Calculated results with some random noise added

* wurtzite gallium(III) nitride (P6_3mc), (In_Ga–C_Ga) defect complex: approximate HSE06 association energy (energy cost of separating the pair) for neutral defects 0.96 eV
* HfZrO4 (Pc), Sr on Hf's site next to Y on Hf's site, an ordered alloy: approximate HSE06 association energy (energy cost of separating the pair) for Sr_Hf^{0} + Y_Hf^{-} -> (Sr_Hf–Y_Hf)^{-} 0.12 eV
* hexagonal beryllia (BeO) (P6_3mc), diffusion of O-site N via O vacancies, wurtzite, charge state +1: approximate r2SCAN migration energy barrier Em parallel to the (0 0 1) plane 2.67 eV
* wurtzite ZnO (P63mc), In on Zn's site next to a vacancy of Zn: approximate HSE06 (+/0) thermodynamic transition level above the valence band edge 0.39 eV
* wurtzite AlN (P63mc), C on N's site next to Mg on Al's site: approximate HSE06 (remark: C_N–Mg_Al(+5) can rearrange into a lower defect; C_N–Mg_Al(+5) may not be converged; C_N(+5) may not be converged) association energy (energy cost of separating the pair) for C_N^{5+} + Mg_Al^{0} -> (C_N–Mg_Al)^{5+} 2.71 eV
* MgO (Fm-3m), Na on Mg's site next to Sc on Mg's site: approximate HSE06 association energy (energy cost of separating the pair) for Na_Mg^{-} + Sc_Mg^{+} -> (Na_Mg–Sc_Mg)^{0} 0.28 eV
* c-silicon, (Ni_i–P_Si) defect complex: approximate HSE06 (+/0) thermodynamic transition level above the valence band edge 0.67 eV
* cubic yttria, (H_i–Al_Y) defect complex: approximate HSE06 association energy (energy cost of separating the pair) for n-type limit, EF = Ec -0.5 eV
* ZrSiO4 (I41/amd), F on O's site next to a vacancy of O: approximate HSE06 (remark: the host may rearrange around F_O(-1)) association energy (energy cost of separating the pair) for F_O^{-} + V_O^{0} -> (F_O–V_O)^{-} 0.39 eV
* baddeleyite (zirconium dioxide), (F_i–C_O) defect complex: approximate HSE06 (remark: C_O–F_i can rearrange into a lower defect; F_i can rearrange into a lower defect) association energy (energy cost of separating the pair) for C_O^{2-} + F_i^{-} -> (C_O–F_i)^{3-} 0.18 eV
* monoclinic IGZO (InGaZnO4) (P2/m), (F_i–Sn_In) defect complex, ordered alloy phase: approximate HSE06 (remark: Sn_In–F_i(0) is lower with its parts further apart; Sn_In–F_i can rearrange into a lower defect; F_i can rearrange into a lower defect) association energy (energy cost of separating the pair) for neutral defects 2.34 eV
* 4H-silicon carbide, (P_C–As_Si) defect complex: approximate HSE06 (remark: As_Si–P_C(+2) can rearrange into a lower defect) association energy (energy cost of separating the pair) for p-type limit, EF = Ev -0.49 eV
* cubic gallium(III) arsenide (GaAs) (F-43m), H_i diffusion, zinc-blende, charge state -1: approximate r2SCAN Em (3D) 0.59 eV
* o-hafnia (Pca2_1), (Si_Hf–Mg_Hf) defect complex: approximate HSE06 association energy (energy cost of separating the pair) for Mg_Hf^{2-} + Si_Hf^{-} -> (Mg_Hf–Si_Hf)^{3-} -0.18 eV
* monoclinic gallium(III) oxide, (Ca_Ga–C_O) defect complex: approximate HSE06 (remark: the host may rearrange around C_O–Ca_Ga(+3); C_O–Ca_Ga(+3) may not be converged) association energy (energy cost of separating the pair) for C_O^{4+} + Ca_Ga^{-} -> (C_O–Ca_Ga)^{3+} 1.1 eV
* alpha-quartz SiO2 (P3221), B on Si's site next to interstitial Na: approximate HSE06 association energy (energy cost of separating the pair) for neutral defects 6.66 eV